Machine-learned estimates follow: all values approximate what the named method would give, and none is a calculation or measurement. Some random noise has been added.

In the ML-estimated r2SCAN+rVV10 description of the Sc(0001)/CrB-type VB(101) interface with 3.0 B atoms per square nanometre (remark: this method has passed no lab check, and failed one on pairs that react), the relaxed separation work (lower of the values for leaving the impurity on the film or on the substrate) is 4.2 J/m².
If you need the defect-pair binding energy for the Mn_i defect in the first coordination shell of a single vanadium atom replacing B in BAs (remark: all defects neutral), ML-estimated HSE06 gives 1.55 eV.
The complex binding energy (sum of the two neutral formation energies minus that of the neutral pair) obtained with ML-estimated HSE06 for a pair of adjacent defects in rutile GeO2 comprising an extra Ag atom between lattice sites and Ta on the Ge sublattice is 0.4 eV.
Method: ML-estimated HSE06; property: pairwise binding energy; structure: the nearest-neighbour configuration of a single Cr interstitial and Ru on the Sn sublattice in litharge-type SnO (remark: all defects neutral); value: about 2.6 eV.
For a single Mg atom replacing Si at the interface that Si(110) forms with Lu (remark: an idealized interface), the segregation energy (final minus initial energy as the dopant leaves the semiconductor interior for the best interface site) at the ML-estimated r2SCAN level of theory is -2.21 eV.
The ML-estimated r2SCAN+rVV10 functional places the relaxed work of separation (impurity left on the energetically preferred surface) for the Li(110)-on-ZnO(10-10) (wurtzite structure) interface carrying Cr at a dose of 9.0e14 cm^-2 (remark: this method failed a lab check: a work of adhesion's change between two substrates) at 1.9 J/m².
The complex binding energy (sum of the two neutral formation energies minus that of the neutral pair) for the first-neighbour pair formed by the N_i defect and a single Br atom replacing Ge in SiGe, ordered as zinc blende (the real alloy is random), according to ML-estimated HSE06, is 2.7 eV.
